{"formula": "BeZrO3/gallium nitride interface", "xc": "ML-r2SCAN with hybrid band edges", "remark": "a learned potential made the glass; this method failed a lab check", "ΔE_c (insulator relative to the semiconductor) [eV]": 1.77}
{"formula": "Ca0.6Fe0.4O1.2/germanium interface", "xc": "ML-r2SCAN with hybrid band edges", "remark": "a learned potential made the glass; this method failed a lab check", "ΔE_c (insulator relative to the semiconductor) [eV]": 2.27}
{"formula": "Zr0.8Ta0.2O2.1/1L molybdenum disulfide interface", "xc": "ML-r2SCAN with hybrid band edges", "remark": "a learned potential made the glass; this method failed a lab check", "ΔE_c (insulator relative to the semiconductor) [eV]": 1.65}
{"formula": "Si0.7Sc0.3O1.59N0.18/1L tungsten diselenide interface", "xc": "ML-r2SCAN with hybrid band edges", "remark": "a learned potential made the glass; this method failed a lab check", "ΔE_c (insulator relative to the semiconductor) [eV]": 1.87}
{"formula": "Si0.6Ho0.4O1.8/gallium nitride interface", "xc": "ML-r2SCAN with hybrid band edges", "remark": "a learned potential made the glass; this method failed a lab check; 4f levels left out", "ΔE_c (insulator relative to the semiconductor) [eV]": 3.05}
{"formula": "Zn0.7La0.3O0.84N0.21/gallium nitride interface", "xc": "ML-r2SCAN with hybrid band edges", "remark": "a learned potential made the glass; this method failed a lab check", "ΔE_c (insulator relative to the semiconductor) [eV]": 0.03}
{"formula": "amorphous Er2Si2O7 on 4H-SiC", "xc": "ML-r2SCAN with hybrid band edges", "remark": "a learned potential made the glass; this method failed a lab check; 4f levels left out", "ΔE_c (insulator relative to the semiconductor) [eV]": 1.58}
{"formula": "Hf2Sc2O7/silicon interface", "xc": "ML-r2SCAN with hybrid band edges", "remark": "a learned potential made the glass; this method failed a lab check", "ΔE_c (insulator relative to the semiconductor) [eV]": 1.52}